Machine-learning estimates, not calculations

α-Al2O3 in R-3c, Be on Al's site next to Ge on Al's site / estimated HSE06 / binding energy (positive if they attract) (Be_Al(+1) + Ge_Al(+1) → Be_Al–Ge_Al(+2)): -0.12 eV
diamond cubic Si in Fd-3m, tungsten on the silicon site next to a Ni_i interstitial / ML-HSE06 / binding energy associated with W_Si(0) + Ni_i(0) → W_Si–Ni_i(0): 0.2 eV
zinc-blende ZnSe, Ba at a Zn site paired with Ca replacing a Zn atom / estimated HSE06 / E_B (neutral): -0.01 eV
hexagonal BN, Sb at a B site next to a Cu atom at an interstitial site / ML-estimated HSE06 / binding energy (positive if they attract) (between neutral defects): 2.13 eV
polar orthorhombic HfO2, B_Hf substitution next to Hf on the O site / surrogate HSE06 / binding energy (positive if they attract) (B_Hf(-1) + Hf_O(+2) → B_Hf–Hf_O(+1)): 3.61 eV
C in Fd-3m, P_C-H_i complex / ML-estimated HSE06 / charge-conserving binding energy for P_C(+1) + H_i(0) → P_C–H_i(+1): -0.22 eV
zinc-blende SiGe in F-43m, Ba_Si-V_Ge complex, an ordered alloy / surrogate HSE06 / binding energy (positive if they attract) (Ba_Si(0) + v_Ge(-1) → Ba_Si–v_Ge(-1)): 3.24 eV
Hf0.5Zr0.5O2 in hafnia's polar orthorhombic form, with Hf and Zr in alternate (001) planes, substitutional C on the Zr sublattice paired with Ti replacing a Hf atom / ML-HSE06 / charge-conserving binding energy for C_Zr(0) + Ti_Hf(-1) → C_Zr–Ti_Hf(-1): 0.42 eV
beta-Ga2O3, Li on the Ga site paired with an extra, interstitial Co atom / surrogate HSE06 / energy lowering upon pairing, Li_Ga(-2) + Co_i(+1) → Li_Ga–Co_i(-1): 1.58 eV
zinc-blende GaAs, first-neighbour pair formed by one F atom in place of a host As atom and O at a site normally held by As / surrogate HSE06 / binding energy (positive if they attract) (Fermi level at mid-gap): 0.91 eV
hexagonal GaN, Fe substituting for Ga next to a W_Ga substitution / ML-predicted HSE06 / stabilization energy of the pair in Fe_Ga(0) + W_Ga(+2) → Fe_Ga–W_Ga(+2): 0.32 eV
β-Si3N4, C_Si substitutional defect directly beside one Ta atom in place of a host Si atom / estimated HSE06 / fixed-charge binding energy (q = +2): 0.27 eV
4H-SiC in P63mc, chlorine at a carbon site next to antimony replacing a silicon atom / estimated HSE06 / complex binding energy, Cl_C(+1) + Sb_Si(+1) → Cl_C–Sb_Si(+2): 0.39 eV
zinc-blende GaSb in F-43m, complex of Zn at a site normally held by Ga and an extra Li atom between lattice sites at nearest-neighbour separation / ML-predicted HSE06 / binding energy evaluated at mid-gap: 0.32 eV
bixbyite In2O3, complex of the vanadium interstitial and Sn replacing In / estimated HSE06 / binding energy (positive if they attract) (Sn_In(+1) + vanadium_i(+1) + e⁻ → Sn_In–vanadium_i(+1)): -0.28 eV